A fitted model's guesses

formula	space group	method	plasma frequency [eV]
Mg5SiGa6	Immm	ML-r²SCAN	8.2
Al4 Ge2 Sn15 Sr12	P2/m	ML-r²SCAN	2.0
Al1 V6 W2	C2/m	ML-r²SCAN	2.8
Ga2 Se2 Y5	Cmce	ML-r²SCAN	1.7
In3Au2	P42/mnm	ML-r²SCAN	6.0
Er2Ti6Ga3As2Pt10	Cmm2	ML-r²SCAN	1.9
Cu1 Ga4 Pt1 Sr2	Amm2	ML-r²SCAN	4.4
Cu2 Er2 In3 Mg8 Sn6	P$\bar{6}$m2	ML-r²SCAN	3.5
InIr4Ge6	I-42m	ML-r²SCAN	3.0
C3 Hf2 Sc2	C2/m	ML-r²SCAN	2.9
Cu6Zn8Al	R-3	ML-r²SCAN	6.9
Y6C3OS2	C2/m	ML-r²SCAN	0.8
Ga1 Ni1 Rh2	Fm$\bar{3}$m	ML-r²SCAN	4.4
Ir4 Ni1 Si2	R$\bar{3}$m	ML-r²SCAN	6.4
H2 Mg9 Na6 Pd1 Pt16	Immm	ML-r²SCAN	4.3
La2MgCo4In3	P-4m2	ML-r²SCAN	1.9
Cu2AuBeZn	Pmn21	ML-r²SCAN	7.3
Cu1 La1 Nb1 Ni3	P$\bar{6}$m2	ML-r²SCAN	3.5
YUTaNbPd4Se10	Pmm2	ML-r²SCAN+rVV10	1.2
Ta3Zn5Ir3Pd10	P63/m	ML-r²SCAN	2.5
C2 N1 Se3 Y6	C2/m	ML-r²SCAN	3.1
TiIr3B4	P63/m	ML-r²SCAN	2.9
Ba3 Bi7 Pd2	Cmmm	ML-r²SCAN	3.4
Bi1 Mo1 V3	Cmcm	ML-r²SCAN	2.2
As1 P1 Y2	P6$_{3}$/mmc	ML-r²SCAN	1.7
Cr1 Mo4 Si8	C2/m	ML-r²SCAN	1.8
As1 Cu7 Sc1	P4/nmm	ML-r²SCAN	4.5
Al1 Fe1 La4	C2/c	ML-r²SCAN	1.9
Mn9Co5Pd9Au	P4/mmm	ML-r²SCAN	4.3
Nb3 Pd2 Rh8 V3	P2/m	ML-r²SCAN	3.0
Ac2 Ge3 Li1	Fmmm	ML-r²SCAN	2.4
La2Pt7Al12	P-6	ML-r²SCAN	3.3